Cu₂CdGeSe₃S [Cm], In_Cd, under the most favorable growth conditions for the defect by ML-r²SCAN with HSE06 band edges (remark: further charges may be stable) -> formation energy with Fermi level in mid gap 0.25 eV